ML estimates for materials that may not exist.

ML-r2SCAN predicts that tetragonal CoGa₂Ir₄Mn₂Zr in #123 has a shear modulus G of 99 GPa.
ML-HSE06 gives orthorhombic AgCa₁₂Cs₃Pb₄ in #71 a predicted band-gap energy of 0.2 eV.
ML-HSE06+SOC predicts that the junction between Si₀.₉₆₈₇₅Ge₀.₀₃₁₂₅ and In₀.₃₇₅Al₀.₂₅Ga₀.₃₇₅As₀.₅₆₂₅P₀.₄₃₇₅, (001) orientation, at the in-plane lattice constant of Si₀.₅₉₃₇₅Ge₀.₄₀₆₂₅ (remark: this method failed a lab check) has a conduction band offset (second layer relative to the first layer) of 0.6 eV.
an ML model of a dielectric-dependent hybrid+SOC predicts that SrTi0.75Ge0.25O3/AgTaO3 on Ba0.5Ca0.5Zr0.75Ti0.25O3(001) (remark: this method failed a lab check) has a conduction band offset (second layer relative to the first layer) of 0.1 eV.
ML-HSE06 gives orthorhombic O₄Se₃Sn₄ in #38 a predicted band-gap energy of 0.2 eV.
ML-r2SCAN predicts that one gold and one rhodium atom with their lattice sites swapped in cubic AuF₁₇InNb₂Rh in #216 (charge: 0) has a site-exchange energy for two neighboring atoms of 1.7 eV.
ML-r2SCAN predicts that monoclinic ClNpO₄P in #12 has an εs of 12.
ML-r2SCAN+rVV10 with HSE06 band edges predicts that a NbAs (101)/CaTiO₃ (100) Schottky contact (remark: this method failed a lab check) has a barrier height ΦBn of 0.2 eV.
ML-r2SCAN gives C-type O₃Tb₂ a mh of 5 m0.
ML-HSE06+SOC predicts that the junction between GaSb and Al₀.₅₆₂₅Ga₀.₄₃₇₅As, (001) orientation, at the in-plane lattice constant of In₀.₅Al₀.₅As (remark: this method failed a lab check) has a conduction band offset (second layer relative to the first layer) of -0.1 eV.
ML-r2SCAN with hybrid band edges gives SiGe covered by TaO₁.₈₂N₀.₄₅ (remark: a learned potential made the glass; this method failed a lab check) a ΔEc (barrier for electrons) of 0.7 eV.
ML-r2SCAN+rVV10 gives a-Hf₄₂Se₄₂Sb₁₆ (remark: a learned potential made the glass) an elastic modulus of 65 GPa.